Machine-learning estimates for real and hypothetical materials (not first-principles results):

We ran ML-r²SCAN on triclinic Cs$_3$MnO$_3$ [P$\bar{1}$] and found that its cohesive energy per atom is 3.66 eV per atom.

We ran ML-r²SCAN on orthorhombic Li$_9$V$_7$B$_{17}$N$_3$O$_{43}$ [Cmc2$_1$] and found that its cohesive energy per atom is 6.21 eV per atom.

We ran ML-r²SCAN on orthorhombic ZnCu$_3$SnGe$_3$ [Pmm2] and found that its cohesive energy per atom is 3.41 eV per atom.

We ran ML-r²SCAN on tetragonal NbV$_7$Zn$_{64}$Co$_7$Ni [I$\bar{4}$2m] and found that its cohesive energy per atom is 2.22 eV per atom.

When hexagonal Mn$_2$SnSi [P6/mmm] is calculated with ML-r²SCAN, the cohesive energy per atom is 3.66 eV per atom.

We ran ML-r²SCAN on CaYSiNiAu [I-4m2] and found that its cohesive energy per atom is 4.44 eV per atom.

When cubic Mg$_6$Mn$_5$Ge$_5$Ir$_2$ [Fd$\bar{3}$m] is calculated with ML-r²SCAN+rVV10, the cohesive energy per atom is 3.91 eV per atom.

When SrNiTeZn2 [R-3m] is calculated with ML-r²SCAN, the cohesive energy per atom is 2.85 eV per atom.

When rhombohedral AuBi$_2$RhO$_6$ [R3] is calculated with ML-r²SCAN, the cohesive energy per atom is 3.88 eV per atom.

We ran ML-r²SCAN on monoclinic NaInTi$_2$O$_6$ [P2/m] and found that its cohesive energy per atom is 5.78 eV per atom.

We ran ML-r²SCAN on Y4MnC5 [Pmmn] and found that its cohesive energy per atom is 6.25 eV per atom.

We ran ML-r²SCAN+rVV10 on tetragonal K$_2$Rb$_4$BaSr$_2$Si$_3$Te$_{12}$ [I$\bar{4}$2m] and found that its cohesive energy per atom is 3.43 eV per atom.

When hexagonal NdGa$_5$ [P6/mmm] is calculated with ML-r²SCAN, the cohesive energy per atom is 3.40 eV per atom.

When cubic NiZn$_2$ [Fm$\bar{3}$m] is calculated with ML-r²SCAN+rVV10, the cohesive energy per atom is 2.84 eV per atom.

When orthorhombic Y$_5$Ga$_6$C$_2$ [Cmmm] is calculated with ML-r²SCAN+rVV10, the cohesive energy per atom is 4.96 eV per atom.

We ran ML-r²SCAN on BaCeTi6 [Amm2] and found that its cohesive energy per atom is 4.11 eV per atom.

We ran ML-r²SCAN on Mn15AuN8 [#8] and found that its cohesive energy per atom is 4.19 eV per atom.

When monoclinic Cu$_3$Mo$_3$AsRh$_7$W$_6$ [P2$_1$/m] is calculated with ML-r²SCAN, the cohesive energy per atom is 6.07 eV per atom.

We ran ML-r²SCAN on monoclinic SrHf$_2$Mg$_3$Zn$_{24}$Rh$_2$ [P2/m] and found that its cohesive energy per atom is 2.28 eV per atom.

We ran ML-r²SCAN+rVV10 on monoclinic VWOF$_7$ [Cm] and found that its cohesive energy per atom is 5.21 eV per atom.

When K3Rb9In2As6 [P21/m] is calculated with ML-r²SCAN+rVV10, the cohesive energy per atom is 2.26 eV per atom.

We ran ML-r²SCAN on hexagonal Zr$_4$BeB$_7$ [P$\bar{6}$m2] and found that its cohesive energy per atom is 6.79 eV per atom.

When orthorhombic Sc$_5$VBe$_6$ [Cmmm] is calculated with ML-r²SCAN, the cohesive energy per atom is 3.99 eV per atom.

When cubic Rb$_2$GeW$_3$O$_{12}$ [P4$_3$32] is calculated with ML-r²SCAN, the cohesive energy per atom is 5.89 eV per atom.